Estimated by a model fitted to DFT

We ran ML-predicted r2SCAN+rVV10 on P63/mmc Tc(10-10) on P63/mmc Sr(10-10) and found that its W_sep is 2.3 J m⁻².
When a body-centered cubic W(110)/PdGe(101) junction is calculated with ML-predicted r2SCAN+rVV10, the W_sep is 3.7 J m⁻².
We ran ML-predicted r2SCAN+rVV10 on a MoC(11-20)/FeAl3Si2(100) junction and found that its W_sep is 3.6 J m⁻².
When a Ta2AlC(0001)/Ti6O(0001) junction is calculated with ML-predicted r2SCAN+rVV10, the W_sep is 5.6 J m⁻².
When a LaPb3(110)/Cu2SnTe3(010) junction is calculated with ML-predicted r2SCAN+rVV10, the W_sep is 1 J m⁻².
When a Ta(110)/YPt2(110) junction is calculated with ML-predicted r2SCAN+rVV10, the W_sep is 4.2 J m⁻².
We ran ML-predicted r2SCAN+rVV10 on P-6m2 ZrTe(10-10) on R-3m RbTmO2(10-14) (remark: this method failed a lab check: work of separation) and found that its W_sep is 0.4 J m⁻².
We ran ML-predicted r2SCAN+rVV10 on Immm V3B4(001) on P63mc KSnAs(10-10) (remark: this method failed a lab check: work of separation) and found that its W_sep is 2.1 J m⁻².
When a NbGa3(001)/K3AuO(100) junction is calculated with ML-predicted r2SCAN+rVV10 (remark: this method failed a lab check: work of separation), the W_sep is 0.8 J m⁻².
When a TaN(10-11) (P-62m)/MnSb(10-11) junction is calculated with ML-predicted r2SCAN+rVV10, the W_sep is 2.1 J m⁻².
We ran ML-predicted r2SCAN+rVV10 on a Mn2Au(001)/CdO(100) junction (remark: this method failed a lab check: work of separation) and found that its W_sep is 2.7 J m⁻².
When a ThGe(100)/BaBiO3(111) junction is calculated with ML-predicted r2SCAN+rVV10 (remark: this method failed a lab check: work of separation), the W_sep is 2.8 J m⁻².